Estimated by a model fitted to DFT

Within estimated r²SCAN+rVV10, the Fe (110) [Im-3m]/TiIr<sub>3</sub> (111) [Pm-3m] interface is found to have a separation work of 5.15 J m⁻². Within estimated r²SCAN+rVV10, the PtSb (10-10) [P6<sub>3</sub>/mmc]/Fe (100) [Im-3m] interface is found to have a separation work of 2.65 J m⁻². the Ni<sub>3</sub>Ge (111) [Pm-3m]/CrSb (0001) [P6<sub>3</sub>/mmc] interface was studied in estimated r²SCAN+rVV10, where its separation work equals 2.74 J m⁻². the Tm (0001) [P6<sub>3</sub>/mmc]/GaSe (0001) [P-6m2] interface was studied in estimated r²SCAN+rVV10 (remark: this method failed a lab check: work of separation), where its separation work equals 1.53 J m⁻². P21/m MoTe2(001) on P63/mmc Ho(10-10) was studied in estimated r²SCAN+rVV10, where its separation work equals 1.67 J m⁻². Within estimated r²SCAN+rVV10, the YRh<sub>2</sub> (110) [Fd-3m]/HgIn (01-12) [R-3m] interface is found to have a separation work of 2.71 J m⁻². Pm-3m VTc(110) on I-4 Ni3P(110) was studied in estimated r²SCAN+rVV10, where its separation work equals 4.05 J m⁻². the V<sub>3</sub>B<sub>2</sub> (201) [P4/mbm]/CaIn<sub>2</sub>P<sub>2</sub> (10-10) [P6<sub>3</sub>/mmc] interface was studied in estimated r²SCAN+rVV10 (remark: this method failed a lab check: work of separation), where its separation work equals 1.75 J m⁻².